bilayer AsI3 by ML-r2SCAN+rVV10 (remark: this method failed a lab check) => interlayer separation energy 0.21 J m-2
YMg2Cu9 intermetallic (space group P63/mmc, #194) by ML-r²SCAN => modulus of rigidity 45 GPa
Cr (space group Im-3m, #229), Fe as a dilute alloying solute by ML-r²SCAN => enthalpy of solution from the pure element 0.6 eV
CaMg2Al2N4 (space group Cm) by ML-r²SCAN (remark: without LO-TO splitting) => maximum zone-center phonon frequency (no LO-TO splitting) 785 cm⁻¹
InSe (indium selenide) (space group P-3m1, #164), neutral In-site vacancy, μ_In at the In-rich limit by ML-r2SCAN+rVV10 => formation energy 2.5 eV
W(110) on a cubic perovskite-type KTaO3(110) substrate by ML-r2SCAN+rVV10 (remark: this method failed a lab check) => work of separation (WoS) 1.7 J m-2
Ba9CaInMo12O37 (space group Cm, #8) by ML-r²SCAN => bare plasma frequency ω_pl 1.7 eV
AlSnAs (space group Imm2) by ML-r²SCAN => ε_elec from r2SCAN 12
La2PdCuAs2O2 (space group P-4m2, #115) by ML-r²SCAN => modulus of rigidity 37 GPa
Ta2N(10-10) on top of AlInP2(100) [zincblende (110)], lattice match 2 by ML-r2SCAN+rVV10 (remark: this method failed a lab check) => work of interfacial separation 2.4 J m-2
MgAl2TeSe3 (space group Cm) by ML-r²SCAN => directionally averaged lattice thermal conductivity κ_l at 300 K for a monoisotopic composition (Peierls–Boltzmann equation, r2SCAN) 8 W/(m·K)
TiH3CSN (space group Pm) by ML-r2SCAN+rVV10 => m_e* 2.4 m_0
KNaSiHgS4 (space group I-4, #82), N replacing S, growth conditions giving the lowest defect formation energy by ML-r2SCAN+rVV10 with HSE06 band edges (remark: further charges may be stable) => defect formation enthalpy with the Fermi energy at midgap 3.2 eV
Ag5Se2Te (space group Imm2) by ML-r²SCAN => formation energy -0.1 eV per atom
SrNiIrZn intermetallic (space group R3m, #160), (02-21) surface plane by ML-r²SCAN => work function 3.4 eV
SrAuO2 (space group C2/m), at 300 K by ML-r²SCAN => κ_L (isotopically pure) 6 W/(m·K)